| crystal | symmetry | functional | result |
|---|---|---|---|
| Fe2Mn3Cu9P7 | P-6 | ML-DFT (r2SCAN) | plasma frequency 1.29 eV |
| CaZrZn2Al | Amm2 | ML-DFT (r2SCAN) | plasma frequency 3.17 eV |
| Y2TiMnAl2V2 | Pc | ML-DFT (r2SCAN) | plasma frequency 1.68 eV |
| Ba2FeO4 | Amm2 | ML-DFT (r2SCAN) | plasma frequency 1.49 eV |
| ZrGa6V | P4/mmm | ML-DFT (r2SCAN) | plasma frequency 3.31 eV |
| Sr3Ir4Co2 | C2/m | ML-DFT (r2SCAN) | plasma frequency 2.41 eV |
| Sr4NaF10 | I4/mmm | ML-DFT (r2SCAN) | plasma frequency 0.76 eV |
| HfPd4In3 | I4/mmm | ML-DFT (r2SCAN) | plasma frequency 4.59 eV |
| VZn22Fe7Sn7 | Cmcm | ML-DFT (r2SCAN) | plasma frequency 2.45 eV |
| Y8Zn2In2GaAu3 | R-3m | ML-DFT (r2SCAN) | plasma frequency 3.13 eV |
| Ca2Cu3CoSn4 | Pm | ML-DFT (r2SCAN) | plasma frequency 3.57 eV |
| Sc6VMoSe12 | Pm | ML-DFT (r2SCAN) | plasma frequency 0.44 eV |
| La3Mg7Zn3Ru | C2/m | ML-DFT (r2SCAN) | plasma frequency 2.77 eV |
| TaNb3V | C2/m | ML-DFT (r2SCAN) | plasma frequency 4.20 eV |
| Zr10Sc5V6Fe3 | Pbam | ML-DFT (r2SCAN) | plasma frequency 1.54 eV |
| Mg2HfPd2 | Cmmm | ML-DFT (r2SCAN) | plasma frequency 5.42 eV |
| W2CuPt | Pmm2 | ML-DFT (r2SCAN) | plasma frequency 5.31 eV |
| NiSbTe3Pt12Rh7 | I-4m2 | ML-r2SCAN, from the Fermi surface | mean plasma frequency 2.96 eV |
| Nb8Cu9Pd8 | P4mm | ML-DFT (r2SCAN) | plasma frequency 3.68 eV |
| CrRh5Ni2 | I4/mmm | ML-DFT (r2SCAN) | plasma frequency 5.90 eV |
| Sr2Al9CoPt6 | P63/mmc | ML-DFT (r2SCAN) | plasma frequency 3.98 eV |
| ZnSn12Pt2Rh2Au4 | R-3m | ML-DFT (r2SCAN) | plasma frequency 5.07 eV |
| CaZr2Zn3 | P4/mmm | ML-DFT (r2SCAN) | plasma frequency 2.84 eV |
| Sm5Si3C | P6_3/mcm | ML-DFT (r2SCAN) | r2SCAN plasma frequency 1.83 eV |
| Ca4La2In3Ni2Ge | C2/m | ML-DFT (r2SCAN) | plasma frequency 2.32 eV |
| Nb3Al3Pd3Ru | P4/mmm | ML-DFT (r2SCAN) | plasma frequency 4.55 eV |
| Ta3C2 | P-3m1 | ML-r2SCAN+rVV10, from the Fermi surface | mean plasma frequency 4.54 eV |
| τ-boride Zr2Co21B6 | - | ML-DFT (r2SCAN) | plasma frequency 2.61 eV |
| Ca3Ni5 | P6_3/mmc | ML-DFT (r2SCAN) | plasma frequency 2.60 eV |
| YSc2In | Immm | ML-DFT (r2SCAN) | plasma frequency 2.88 eV |
| YGaGe | Pnma | ML-DFT (r2SCAN) | plasma frequency 2.58 eV |
| MnNiOGe | F-43m | ML-DFT (r2SCAN) | plasma frequency 4.11 eV |